Estimates for ideal, clean interfaces

W(110) (Im-3m) covered by hexagonal La10Si8O3(10-10)
functional: ML-r²SCAN+rVV10
W_sep: 3.07 J/m²

hexagonal BaAgP(10-12) covered by orthorhombic PtGe2(010)
functional: ML-r²SCAN+rVV10
remark: this method failed a lab check: work of separation
W_sep: 1.45 J/m²

Pd(111) on a B-terminated ReB2(0001) substrate
functional: ML-r²SCAN+rVV10
remark: this method has passed no lab check, and failed one on pairs that react
W_sep: 3.48 J/m²

hexagonal PtSn(10-10) covered by hexagonal Tl(10-11)
functional: ML-r²SCAN+rVV10
W_sep: 1.33 J/m²